Estimated by a model fitted to DFT

Compound	Case	Method	Result
4H-SiC	nitrogen–scandium defect pair (NC–ScC)	ML-estimated HSE06	binding energy of the complex (positive if bound) for (N_C–Sc_C)^× formed from N_C^• + Sc_C′ 0.88 eV
ferroelectric orthorhombic HfO2	magnesium–phosphorus defect pair (MgHf–PHf)	ML-predicted HSE06	binding energy of the complex (positive if bound) for Fermi level at the host's own trapped hole's level 0.72 eV